Surrogate-model predictions

With ML-predicted HSE06, we obtain for the (N(i) + Li(i)) complex in beta-Ga2O3 (C2/m) a pair binding energy for (Li(i)-N(i))^× from Li(i)^• + N(i)′ (> 0 is attractive) of 1.05 eV.

With estimated HSE06, we obtain for the (V(N) + Zn(Si)) complex in sinoite (Si2N2O) (remark: shallow levels aren't counted) a (1-/2-) CTL below the CBM of 1.37 eV.

With ML-HSE06, we obtain for the (Sn(Ga) + Hf(Ga)) complex in GaN a pair binding energy for (Hf(Ga)-Sn(Ga))^•• from Hf(Ga)^• + Sn(Ga)^• (> 0 is attractive) of -0.45 eV.

With ML-estimated r²SCAN, we obtain for migration of the bromine interstitial in α-quartz GeO2 (P3_121) (q=+3) a migration barrier of 1.21 eV.

With ML-predicted HSE06, we obtain for the (Cr(i) + Be(i)) complex in baddeleyite (ZrO2) (remark: shallow levels aren't counted) a (1-/2-) CTL above the VBM of 5.01 eV.

Calculations on the (C(i) + Cl(Si)) complex in Si with ML-estimated HSE06 yield a pair binding energy for EF at midgap (> 0 is attractive) of 2.88 eV.

With ML-HSE06, we obtain for the (Ti(Be) + Hf(Be)) complex in alpha-BeO a pair binding energy for (Hf(Be)-Ti(Be))′′′′ from Hf(Be)′′ + Ti(Be)′′ (> 0 is attractive) of 1.06 eV.

With surrogate HSE06, we obtain for Te on O's site next to a vacancy of Hf in monoclinic HfO2 (P21/c) (remark: shallow levels aren't counted) a (2-/4-) CTL above the VBM of 3.61 eV.

Calculations on the (Zn(Al) + C(N)) complex in AlN with ML-estimated HSE06 yield a pair binding energy for neutral defects (> 0 is attractive) of 1.06 eV.

Calculations on the (Li(i) + F(i)) complex in alpha-quartz SiO2 (P3_221) with ML-HSE06 (remark: shallow levels aren't counted) yield a (1+/0) CTL above the VBM of 0.77 eV.

With estimated r²SCAN, we obtain for migration of the cobalt interstitial in 3C-SiC (F-43m) (q=+1) a migration barrier of 2.74 eV.

Calculations on the (C(i) + Mg(Si)) complex in β-Si3N4 with ML-predicted HSE06 (remark: shallow levels aren't counted) yield a (0/1-) CTL above the VBM of 2.26 eV.

Calculations on the (O(i) + Li(La)) complex in hexagonal La2O3 (P-3m1) with surrogate HSE06 yield a pair binding energy for (Li(La)-O(i))′′ from Li(La)′′ + O(i)^× (> 0 is attractive) of 0.44 eV.

Calculations on migration of the arsenic interstitial in orthorhombic YF3 (Pnma) (q=+3) with ML-estimated r²SCAN yield a migration barrier of 1.8 eV.

With ML-predicted HSE06, we obtain for the (Y(Al) + C(Al)) complex in theta-Al2O3 (remark: shallow levels aren't counted) a (0/1-) CTL below the CBM of 1.91 eV.

With ML-predicted HSE06, we obtain for Ga on In's site next to Mn on In's site in bixbyite In2O3 (Ia-3) a pair binding energy for (Ga(In)-Mn(In))^• from Ga(In)^× + Mn(In)^• (> 0 is attractive) of 0.07 eV.